Machine-learning estimates, not calculations

alpha-Al2O3 (space group R-3c), interstitial N beside interstitial Cu | estimated HSE06 (remark: shallow levels aren't counted) | energy of the +1/0 transition below the conduction band bottom: 4.51 eV
monoclinic HfO2, P substituting for O next to Ta replacing a Hf atom | estimated HSE06 (remark: shallow levels aren't counted) | CBM-referenced depth of ε(+4/+2): 3.59 eV